Estimated by a model fitted to DFT

crystal, theory, remark, work of separation [J/m²]
PtSb (10-11) (P63/mmc) on top of CsN3 (101) (I4/mcm), surrogate r²SCAN+rVV10, this method failed a lab check: work of separation, 0.6
Co (111) (Fm-3m) on top of CdP2 (100) (Pna21), surrogate r²SCAN+rVV10, this method failed a lab check: work of separation, 1.7
NaHF2 (01-12) (R-3m) on top of SrCaSn (100) (Pnma), surrogate r²SCAN+rVV10, -, 0.7
Mo (100) (Im-3m) on top of KrF2 (112) (I4/mmm), surrogate r²SCAN+rVV10, this method failed a lab check: work of separation, 5.6
Cd (0001)–ReO3 (110) interface, surrogate r²SCAN+rVV10, "this method has passed no lab check, and failed one on pairs that react", 0.6
K3AuO (100) (Pm-3m) on top of Bi12GeO20 (100) (I23), surrogate r²SCAN+rVV10, -, 0.9
Fd-3m Ti2C(111) on Fd-3m ZnGa2O4(111), surrogate r²SCAN+rVV10, this method failed a lab check: work of separation, 4
NbSb2 (10-1) (C2/m) on top of YOF (0001) (R-3m), surrogate r²SCAN+rVV10, this method failed a lab check: work of separation, 0.3
Ac (111) (Fm-3m) on top of Gd3BiO3 (20-1) (C2/m), surrogate r²SCAN+rVV10, this method failed a lab check: work of separation, 2.1
Ru (10-10) (P63/mmc) on top of Bi (01-12) (R-3m), surrogate r²SCAN+rVV10, -, 2.8
P21/c Pt5Se4(001) on I41/amd WB(001), surrogate r²SCAN+rVV10, -, 1.9
Ti(0001) on AlF3(11−20) (rhombohedral trifluoride structure), surrogate r²SCAN+rVV10, this method failed a lab check: a work of adhesion's change between two substrates, 1.4
PdCoO2 (0001) (R-3m) on top of YPt2 (111) (Fd-3m), surrogate r²SCAN+rVV10, -, 5.2
R-3m LiRhO2(10-14) on Cmcm BaPdS2(110), surrogate r²SCAN+rVV10, -, 1.2
C (0001) (P63/mmc) on top of ThTe (111) (Pm-3m), surrogate r²SCAN+rVV10, -, 1.2
CaMg2As2 (0001) (P-3m1) on top of GeTe (111) (Fm-3m), surrogate r²SCAN+rVV10, -, 0.7
Nb3Te (100) (Pm-3n) on top of Ta (110) (Im-3m), surrogate r²SCAN+rVV10, -, 3.9
NiSb (0001) (P63/mmc) on top of ScAlN2 (010) (Pmc21) [wurtzite (10-10)], surrogate r²SCAN+rVV10, this method failed a lab check: work of separation, 2.5
La2GeI2 (0001) (R-3m) on top of PdS2 (001) (Pbca), surrogate r²SCAN+rVV10, -, 0.3
Dy (10-10) (P63/mmc) on top of KI (100) (Fm-3m), surrogate r²SCAN+rVV10, this method failed a lab check: work of separation, 0.4
YGe3 (010) (Cmcm) on top of YN (100) (Fm-3m), surrogate r²SCAN+rVV10, this method failed a lab check: work of separation, 1.1
Lu (0001) (P63/mmc) on top of MgH2 (101) (P42/mnm), surrogate r²SCAN+rVV10, this method failed a lab check: work of separation, 1.9
Co2B (110) (I4/mcm) on top of Ni3Sn4 (100) (C2/m), surrogate r²SCAN+rVV10, -, 3.9
ZrN (100) (Fm-3m) on top of YbSi2 (11-21) (P6/mmm), surrogate r²SCAN+rVV10, -, 1.7
YTaO4 (001) (P2/c) on top of PtO2 (100) (Pnnm), surrogate r²SCAN+rVV10, -, 2
Fm-3m La(100) on R32 Ni3S2(10-11), surrogate r²SCAN+rVV10, -, 2.9
OsP2 (010) (Pnnm) on top of ZnCl2 (110) (Pna21), surrogate r²SCAN+rVV10, -, 0.8
Fm-3m CaSe(100) on I4/m Ba2CaWO6(110), surrogate r²SCAN+rVV10, -, 1.2
NbRuSb (110) (F-43m) on top of MgO (100) (Fm-3m), surrogate r²SCAN+rVV10, -, 0.8
Bi2Sn2O7 (110) (Fd-3m) on top of RbHoO2 (10-14) (R-3m), surrogate r²SCAN+rVV10, -, 1
Nb5B6 (010) (Cmmm) on top of Hf (10-11) (P63/mmc), surrogate r²SCAN+rVV10, -, 4.6
P4/mmm CuAu(001) on P63/mmc Co(10-11), surrogate r²SCAN+rVV10, -, 3.6